Properties predicted by machine learning (not calculations)

* Sr6Ga3N7 (C2): ML-r2SCAN hole mass 2.50 m_0
* rhombohedral AgO6OsSr3 (No. 167): ML-r2SCAN hole mass 5.6 m_0
* tetragonal Cu2F2O4Sr3 (No. 139): ML-r2SCAN hole mass 0.50 m_0
* triclinic Br2H8N2O2Si14 (No. 2): ML-r2SCAN+rVV10 hole mass 1.49 m_0
* cubic CN6Sc2Si4 (No. 216): ML-r2SCAN hole mass 1.74 m_0
* monoclinic C11H10ClTaO3 (No. 4): ML-r2SCAN+rVV10 hole mass 8.7 m_0
* monoclinic S2SrZn (No. 11): ML-r2SCAN+rVV10 hole mass 0.83 m_0
* tetragonal La5Te8Tl (No. 82): ML-r2SCAN+rVV10 hole mass 0.66 m_0
* orthorhombic ClH3N2OSe (No. 62): ML-r2SCAN+rVV10 hole mass 2.90 m_0
* triclinic BC3Mo2O2Se6 (No. 2): ML-r2SCAN+U hole mass 2.27 m_0
* tetragonal In6KSe12Tl5 (No. 125): ML-r2SCAN+rVV10 hole mass 0.66 m_0
* LiRa2ReO6 (Fm-3m): ML-r2SCAN hole mass 3.14 m_0